Approximate values from a learned model for possibly hypothetical materials (not simulated directly).

According to ML-r²SCAN, MoV on amorphous Al2O3 with 4.5 O/nm² between them (remark: a learned potential made the glass; this method failed a lab check) has a Φm,eff of 4.32 eV.